Learned estimates of DFT results for possibly hypothetical materials (not calculations)

When Ag₈LaAl₇O₁₆(011̄) (P1̄, #2) is calculated with ML-DFT-r2SCAN, the surface energy per unit area is 0.9 J m⁻².